Crystal, Space group, Case, Theory, Remark, Change in total magnetic moment [Bohr magnetons]
BaMgO2, No. 129, "V_{O}^×, at the O-rich extreme", ML-r2SCAN meta-GGA, -, 0.00
RbNdP4O12 (rubidium neodymium tetraphosphate), No. 14, "V_{O}^×, at the O-rich extreme", ML-r2SCAN meta-GGA, 4f moments left out, 0.00
Al7Ni4GePt4, No. 99, "V_{Ni}^×, at the Ni-rich extreme", ML-r2SCAN meta-GGA, -, 0.00
CaZnO2, No. 166, "V_{O}^×, at the O-rich extreme", ML-r2SCAN meta-GGA, -, 0.00